Rough figures, taken from calculations and perturbed at random.

Within approximate r²SCAN+rVV10 with HSE06 band edges, the electron barrier from the lower sheet into the upper for a vertical PbFI/SnSe2 heterostructure of monolayers comes to about 1.31 eV.
Using approximate HSE06, we find that the metastable transition level below conduction band (+1/0) for F on O's site next to a vacancy of Sc in cubic Sc2O3 (Ia-3) (remark: the host may rearrange around F_O–v_Sc(+1)) is 4.18 eV.
Density functional theory with approximate HSE06 puts the top of the highest hop in which the guest moves for Al migration by the vacancy mechanism in GaAs (F-43m, zinc-blende, on Ga's site, paired with a vacancy of Ga, charge -3) at 1.71 eV.
The transition level above valence band (-2/-3) that approximate r²SCAN assigns to the Al_Ga–V_Ga center in InGaZnO4 (P2/m, alloy in an ordered configuration) (remark: Al_Ga–v_Ga can rearrange into a lower defect) is about 0.70 eV.
